Estimates, from a fitted model

Each compound, then its ML-estimated band gap [electron volts]
Ba3FeNb2O7.65Se1.35 | 1.28
SiP0.6As2.4 | 0.95
Sr3Te3BrO8 | 3.69
La4FeSb2S9.25Se0.75 | 1.03
CsCeO2 | 3.04
Sn0.96Ge0.04Te | 0.23
Ag2Al2SiS6 | 3.38
La4Ti(SO)4 | 1.40